Note: every value here is a machine-learned estimate of the named method's result; none was calculated or measured. Some random noise has been added.

Evaluating the sequential binding energy (energy with which the preformed neutral cluster holds one further neutral interstitial) for silicon containing the Pd_i defect attached to the vacancy-centred N3V cluster with surrogate HSE06 gives 1.9 eV.
For the trap binding energy (last interstitial only, all species neutral, positive if trapped) of an interstitial Pd atom bound to the vacancy-centred C2V cluster in germanium, surrogate HSE06 yields about 3.1 eV.
The table lists the surrogate HSE06 binding energy (cost of moving the two defects far apart, all species neutral) for Mn at a site normally held by Si and Be at a site normally held by Ge side by side in SiGe (F-43m) as about 0.53 eV.
Method: surrogate HSE06; property: neutral-pair binding energy (positive when the pair is more stable than its separate neutral parts); structure: a single La atom replacing Ge directly beside a substitutional Ca atom in germanium; value: 2.1 eV.
Going by surrogate HSE06, the full dissociation energy (cost of separating the cluster into a vacancy and individual dopants, all neutral) for a vacant site bordered by one Mg and three Ge in substitutional positions in silicon should be 4.51 eV.
If surrogate HSE06 is used for a dopant-vacancy complex of composition Te4V in silicon after capturing an interstitial Cu atom (remark: all defects neutral), the resulting incremental interstitial binding energy is about 1.1 eV.
The neutral-interstitial binding energy obtained with surrogate HSE06 for the F interstitial bound to a vacancy with four In on neighbouring lattice sites in silicon is 2.31 eV.
Within surrogate HSE06, the association energy (energy released on pairing, with all species neutral) for a defect pair in silicon with interstitial Ti next to the Sc interstitial comes to 1.4 eV.
The trapping energy (energy released when the neutral cluster binds one more neutral interstitial) obtained with surrogate HSE06 for an interstitial C atom trapped by a complex of one vacancy and two In on adjoining lattice sites in Si (Fd-3m) is 4.28 eV.
Within surrogate HSE06, the neutral-interstitial binding energy for an interstitial Al atom attached to the vacancy-dopant cluster B4V in Si (Fd-3m) comes to 4.8 eV.
For a single Co interstitial directly beside an interstitial Cu atom in SiGe, ordered as zinc blende (the real alloy is random) (remark: all defects neutral), the surrogate HSE06 pair binding energy is 0.9 eV.
In the surrogate HSE06 description of a pair of adjacent defects in Ge comprising substitutional Co on the Ge site and an extra Ni atom between lattice sites, the pair binding energy (neutral charge states, negative if unbound) is 1.33 eV.
[surrogate HSE06] The pair dissociation energy (energy needed to split the neutral pair into isolated neutral defects) for Au at a site normally held by Si adjacent to Ca on a host lattice site in silicon is 1.49 eV.
Here the interstitial trapping energy for an interstitial Nb atom trapped by a vacancy decorated with one Si on adjacent substitutional sites in germanium (remark: all defects neutral) is given by surrogate HSE06 as about 3.48 eV.
In this work, the incremental binding energy (separate cluster and interstitial minus the combined complex, all neutral) for one Ni atom in an interstitial position held at a vacant site bordered by one N in substitutional positions in Si at the surrogate HSE06 level is 3.1 eV.
The predicted neutral-pair binding energy (positive when the pair is more stable than its separate neutral parts) for one Hf atom in place of a host Ge atom adjacent to Sb substituting for Ge in SiGe, ordered as zinc blende (the real alloy is random), using surrogate HSE06, is 0.1 eV.
The value we adopt for the surrogate HSE06 neutral binding energy (referenced to the two isolated neutral defects, positive if pairing is favoured) of one Ru atom in an interstitial position and the F-on-Ge substitution side by side in germanium is about 2.70 eV.
